Surrogate-model predictions

Calculations on Pnma iridium monosilicide (101) deposited on P6₃22 CaTa₄O₁₁ (101̄2) with ML-estimated r²SCAN+rVV10 (remark: this method failed a lab check: work of separation) yield a work of separation (WoS) of 1.79 J m-2. Calculations on Fd-3m ZnAl2O4(110) on F-43m NbFeSb(110) with ML-estimated r²SCAN+rVV10 yield a work of separation (WoS) of 2.06 J m-2.